Rough figures, taken from calculations and perturbed at random.

If approximate r²SCAN is used for a F–F defect pair (F_{S}–F_{S}) in 2H-molybdenum(IV) sulfide (P63/mmc, No. 194) (remark: F_S–F_S(+2) has its parts in two layers), the resulting double donor level (2+/+) above E_v is 0.11 eV.
The approximate r²SCAN prediction for the segregation energy relative to bulk germanium of GaAs on Ge(001) with Zn incorporated on Ge sites at the interface (areal density 1.55 × 10¹⁴ cm⁻²) is about -0.5 eV.
Evaluating the bulk-to-site segregation energy for C substituting for Ge in the film of an amorphous Ti0.50(Si,Ge)0.50 contact on Si0.5Ge0.5 (site 1, 5 Ti and 1 Ge neighbors, sample 13) with approximate r²SCAN (Ansatz, on VASP's structure, force limit: 0.1, k points: 4) gives -0.88 eV.
The pair binding energy for neutral defects (energy released on pairing) for a N–La defect pair (N_{O}–La_{Hf}) in tetragonal HfSiO4 (hafnium orthosilicate) (I41/amd, No. 141), according to approximate HSE, is about 1.37 eV.
Next is cubic ZnTe(110) grown on cubic BAs(110), where approximate r²SCAN+rVV10 puts the work per unit area to separate the interface into two free surfaces at 0.88 J/m2.
If you need the valence-band edge of GaTe above that of YOBr for YOBr/GaTe bilayer (remark: this method failed a lab check: barrier for holes), approximate r²SCAN+rVV10 with HSE06 band edges gives about 2.13 eV.
Within approximate r²SCAN+rVV10 with HSE06 band edges, the conduction-band edge of MoO3 above that of WSi2N4 for MoO3/WSi2N4 bilayer (remark: unreliable, as it has next to no gap) comes to -1.27 eV.
Using approximate r²SCAN, we find that the work of adhesion W_ad for rigid separation for crystalline VN deposited on a-HfO2, interfacial oxygen 4.5 nm⁻² (remark: a learned potential made the glass) is about 3.91 J/m2.
Density functional theory with approximate HSE06 with spin–orbit coupling puts the valence-band edge of In0.8125Ga0.1875As0.375P0.625 above that of InP for In0.8125Ga0.1875As0.375P0.625/InP on InP(110) at 0.1 eV.
For the Re/GaN(0001) interface (remark: this method failed its lab check), approximate r²SCAN with HSE06 band edges gives the φ_Bp as 1.47 eV.
